ML-r2SCAN meta-GGA predicts that trigonal Al2Rh3Cu (space group P-3m1) has an absorptance averaged over the solar spectrum in the opaque limit of 41.6 %.

ML-r2SCAN meta-GGA gives orthorhombic Y3Ni2Rh2Si4 (space group Immm) an absorptance averaged over the solar spectrum in the opaque limit of 45.6 %.

ML-r2SCAN meta-GGA predicts that orthorhombic Mg5MnRh6 (space group Cmmm) has an absorptance averaged over the solar spectrum in the opaque limit of 35.9 %.

ML-r2SCAN meta-GGA predicts that orthorhombic Zr2TaNi3 (space group Immm) has an absorptance averaged over the solar spectrum in the opaque limit of 41.3 %.

ML-r2SCAN meta-GGA gives YAsBN (space group P4/nmm) an absorptance averaged over the solar spectrum in the opaque limit of 65.6 %.

ML-r2SCAN meta-GGA predicts that monoclinic Ca3Ag2Au4 (space group C2/m) has an absorptance averaged over the solar spectrum in the opaque limit of 36.9 %.

ML-r2SCAN meta-GGA gives trigonal Ba2Co4NiSn (space group P-3m1) an absorptance averaged over the solar spectrum in the opaque limit of 48.5 %.

ML-r2SCAN meta-GGA gives monoclinic Ir2GeAl (space group P2_1/m) an absorptance averaged over the solar spectrum in the opaque limit of 48.1 %.

ML-r2SCAN meta-GGA gives monoclinic Ca2Al15Ga3PdAu4 (space group C2) an absorptance averaged over the solar spectrum in the opaque limit of 36.8 %.

ML-r2SCAN meta-GGA predicts that monoclinic SPd2Si2 (space group C2/m) has an absorptance averaged over the solar spectrum in the opaque limit of 52.2 %.

ML-r2SCAN meta-GGA gives triclinic Y2GePbSe2S2 (space group P1) an absorptance averaged over the solar spectrum in the opaque limit of 63.4 %.

ML-r2SCAN meta-GGA gives orthorhombic Ti2Mn6Co (space group Imma) an absorptance averaged over the solar spectrum in the opaque limit of 41.0 %.

ML-r2SCAN meta-GGA gives rhombohedral SrSn4Cu2 (space group R-3) an absorptance averaged over the solar spectrum in the opaque limit of 32.4 %.

ML-r2SCAN meta-GGA predicts that cubic Sc2CuPt (space group Fm-3m) has an absorptance averaged over the solar spectrum in the opaque limit of 40.2 %.

ML-r2SCAN meta-GGA predicts that TeFePd2 (space group Cmce) has an absorptance averaged over the solar spectrum in the opaque limit of 45.5 %.

ML-r2SCAN meta-GGA gives Rh6Ga5Si (space group Cmmm) an absorptance averaged over the solar spectrum in the opaque limit of 44.7 %.